According to ML-DFT-r2SCAN, Sr24Ca7LaZn24 (space group Cmmm, orthorhombic) has a lowest plasma frequency of 2.1 eV.
According to ML-DFT-r2SCAN, Y2Sc3CrPd2 (space group C2/m, monoclinic) has an elastic constant (C33) of 103 GPa.